Surrogate-model predictions for real and hypothetical materials (not simulated directly):

Crystal  Space group  Method  Plasma frequency [eV]
Sm5Ir2Tl  I4/mcm, No. 140  ML-r2SCAN  2.28
Y4Zr3Ga2Cu4  F-43m, No. 216  ML-r2SCAN  1.48
CaV2GaCu2Rh  P4/mmm  ML-r2SCAN  2.45
La2Ni4RhSi3  Immm, No. 71  ML-r2SCAN  3.42
Mg2Pd5Pt4  Cmmm, No. 65  ML-r2SCAN  4.54
La16In12Fe5Ni7Rh6  Pmmm, No. 47  ML-r2SCAN  1.61
AgSn4  Cmcm, No. 63  ML-r2SCAN  7.14
Zr4RhCu  P4/mmm  ML-r2SCAN  3.64